These calculated values have been blurred a little, so none is exact

alpha-GaN, V_N defect and the Mn_Ga substitutional defect side by side / approximate HSE06 / binding energy (positive if they attract) (Mn_Ga(+2) + v_N(+1) → Mn_Ga–v_N(+3)) 0.42 eV
polar orthorhombic HfO2, single Ta atom replacing Hf next to Si substituting for Hf / approximate HSE06 (remark: some electrons of Si_Hf–Ta_Hf(-6) may be the host's own; Si_Hf–Ta_Hf(-6) may not be converged; the host may rearrange around Si_Hf–Ta_Hf(-6); some electrons of Ta_Hf(-4) may be the host's own) / binding energy for Si_Hf(-2) + Ta_Hf(-4) → Si_Hf–Ta_Hf(-6) -0.39 eV
alpha-Al2O3 (R-3c), La at a site normally held by Al directly beside Ti occupying one Al site / approximate HSE06 / ε(-1/-2) − E_V 8.21 eV